Estimated by a model fitted to DFT

According to estimated r²SCAN+rVV10, the ilmenite-type CaSnO3 (10-14)/cubic SrTiO3 (110) interface has a work of separation of 1.83 J/m². According to estimated r²SCAN+rVV10, Pnma SrZrO3(001) on P-43n Ag3PO4(110) has a work of separation of 1.56 J/m². At the estimated r²SCAN+rVV10 level, P-3m1 ZrTe2(0001) on Pm-3m LaSn3(111) shows a work of separation of 0.64 J/m². At the estimated r²SCAN+rVV10 level, I-4 Ni3P(100) on Fm-3m TiC(100) shows a work of separation of 3.14 J/m². At the estimated r²SCAN+rVV10 level, P63/mmc Ti2InN(0001) on Cmmm Ta5B6(010) shows a work of separation of 5.91 J/m². At the estimated r²SCAN+rVV10 level, the zircon-type TbAsO4 (100)/orthorhombic Ag3PS4 (100) interface shows a work of separation of 0.64 J/m². At the estimated r²SCAN+rVV10 level, the β-Ta2N (10-10)/tetragonal PtS (112) interface (remark: this method failed a lab check: work of separation) shows a work of separation of 3.42 J/m². According to estimated r²SCAN+rVV10, the tetragonal W2B (211)/hexagonal NbN (10-10) interface has a work of separation of 3.33 J/m². At the estimated r²SCAN+rVV10 level, the cubic MgPd (110)/tetragonal GeO2 (101) interface (remark: this method failed a lab check: work of separation) shows a work of separation of 2.21 J/m². At the estimated r²SCAN+rVV10 level, the tetragonal WSi2 (110)/NiAs-type RhTe (10-10) interface shows a work of separation of 1.93 J/m². According to estimated r²SCAN+rVV10, the B2 TbZn (110)/L12 ScRh3 (100) interface has a work of separation of 4.12 J/m². At the estimated r²SCAN+rVV10 level, the C49 HfGe2 (001)/tetragonal CuAl2 (101) interface shows a work of separation of 2.05 J/m². At the estimated r²SCAN+rVV10 level, Mo(110) on B-ended W2B(001) (CuAl2 structure) (remark: this method has passed no lab check, and failed one on pairs that react) shows a work of separation of 5.4 J/m². According to estimated r²SCAN+rVV10, the orthorhombic Nb2C (201)/hexagonal MgB2 (10-11) interface has a work of separation of 3.41 J/m². According to estimated r²SCAN+rVV10, the cubic LaCd (100)/tetragonal BaTe3 (001) interface (remark: this method failed a lab check: work of separation) has a work of separation of 2.6 J/m². According to estimated r²SCAN+rVV10, Fd-3m Bi2Ir2O7(110) on Fd-3m Y2Ti2O7(110) (remark: this method failed a lab check: work of separation) has a work of separation of 2.29 J/m².